Surrogate-model predictions for possibly hypothetical materials (not simulated directly):

Gd₄Si₃S₁₂ (No. 14), interstitial silicon diffusion, ion charge: 1, path: the easiest by ML-HSE06 on a learned potential's paths → migration energy 0.9 eV
Ba₂ScUO₆ (No. 225), interstitial scandium diffusion, ion charge: 1, path: the easiest by ML-HSE06 on a learned potential's paths → migration energy 1.7 eV
Ca₃Hf₂Ti₆Pb₃O₂₂ (No. 14), oxygen vacancy (V_O) diffusion, ion charge: -2, path: the easiest by ML-HSE06 on a learned potential's paths → migration energy 0.7 eV
Sc₃MgRu₂ (No. 123), scandium vacancy (V_Sc) diffusion, path: the easiest by ML-r2SCAN on a learned potential's paths → migration energy 0.9 eV
Mo₂TaB₂ (No. 71), interstitial boron diffusion, path: the easiest by ML-r2SCAN on a learned potential's paths → migration energy 1.2 eV
Ca₅NbN₅ (No. 57), interstitial calcium diffusion, ion charge: 2, path: the easiest by ML-r2SCAN on a learned potential's paths → migration energy 0.4 eV
ZrPtSi (Pnma), Pt migration by the interstitial mechanism, path: the easiest by ML-r2SCAN on a learned potential's paths → migration energy 1.5 eV
K3NaCr2O8 (C2/c), K migration by the vacancy mechanism, charge: 2, path: the easiest by ML-HSE06 on a learned potential's paths → migration energy 0.7 eV
MgGa₂SiP₄ (No. 82), silicon vacancy (V_Si) diffusion, ion charge: 3, path: the easiest by ML-HSE06 on a learned potential's paths → migration energy 1.6 eV
RaGe₆N₈ (No. 44), interstitial germanium diffusion, ion charge: 2, path: the easiest by ML-r2SCAN on a learned potential's paths → migration energy 0.9 eV
Zr₂V₃Bi (No. 194), interstitial zirconium diffusion, path: the easiest by ML-r2SCAN on a learned potential's paths → migration energy 0.5 eV
Nb₃Pd₂ (No. 139), interstitial niobium diffusion, path: the easiest by ML-r2SCAN on a learned potential's paths → migration energy 0.3 eV
Ra₅SrO₆ (No. 12), oxygen vacancy (V_O) diffusion, ion charge: -2, path: the easiest by ML-HSE06 on a learned potential's paths → migration energy 0.8 eV
Ba₆HfCu (No. 163), interstitial barium diffusion, path: the easiest by ML-r2SCAN on a learned potential's paths → migration energy 0.2 eV
AcYO3 (Ibca), O migration by the vacancy mechanism, charge: -2, path: the easiest by ML-r2SCAN on a learned potential's paths → migration energy 0.7 eV
Ca₃Os₂RuO₉ (No. 186), oxygen vacancy (V_O) diffusion, path: the easiest by ML-r2SCAN on a learned potential's paths → migration energy 1.6 eV
La₉Gd₃C₄Cl₁₂ (No. 123), chlorine vacancy (V_Cl) diffusion, path: the easiest by ML-r2SCAN on a learned potential's paths → migration energy 1.3 eV
Cr₂AlN (No. 194), aluminum vacancy (V_Al) diffusion, path: the easiest by ML-r2SCAN on a learned potential's paths → migration energy 0.8 eV
Mg₂Al₆O₁₁ (No. 58), magnesium vacancy (V_Mg) diffusion, ion charge: 2, path: the easiest by ML-HSE06 on a learned potential's paths → migration energy 1.2 eV
UW₄Te₁₁O₄₈ (No. 2), interstitial tellurium diffusion, ion charge: 1, path: the easiest by ML-r2SCAN on a learned potential's paths → migration energy 1.4 eV
Zn₈Si₂Ag₆Bi₃Sb₂ (No. 160), bismuth vacancy (V_Bi) diffusion, path: the easiest by ML-r2SCAN on a learned potential's paths → migration energy 1.1 eV
Y₃NbO₇ (No. 20), yttrium vacancy (V_Y) diffusion, ion charge: 3, path: the easiest by ML-r2SCAN on a learned potential's paths → migration energy 2.3 eV
Nd₃MnGaS₇ (No. 7), interstitial sulfur diffusion, path: the easiest by ML-r2SCAN+rVV10 on a learned potential's paths → migration energy 0.6 eV
TeS₂O₈ (No. 5), oxygen vacancy (V_O) diffusion, ion charge: -2, path: the easiest by ML-r2SCAN on a learned potential's paths → migration energy 0.5 eV